# Machine-learning estimates (not simulated directly)

formula & symmetry & case & method & result \\
\hline
Y2Ir2Bi & P4/mbm, tetragonal & - & ML-r2SCAN+rVV10 & B$_0$ 119 GPa \\
Cu$_3$Sb & Pm$\bar{3}$n & (310) slab & ML-r2SCAN meta-GGA & E$_{vac}$ − E$_F$ 4.54 eV \\
Ga$_4$W$_3$Y$_2$ & Pnma & - & ML-r2SCAN meta-GGA & shear modulus 81 GPa \\
Ba5V5Sb7 & P6mm & (10-11) surface & ML-r2SCAN meta-GGA & E$_{vac}$ − E$_F$ 3.05 eV \\
Ba3AlN3 & P63/m & at 300 K & ML-r2SCAN meta-GGA & lattice thermal conductivity κ$_l$ in the absence of isotopic disorder 2.39 W/m-K \\
Pt & - & Cu as a dilute alloying solute & ML-r2SCAN meta-GGA & E$_{sol}$ relative to the pure solute element -0.45 eV \\
NaGd(SeO4)2 & P21/m & - & ML-r2SCAN meta-GGA & conduction-band effective mass 0.78 mₑ \\
Be4Mo2CN4 & R3m & - & ML-HSE06 hybrid DFT & predicted electronic band gap 1.60 eV \\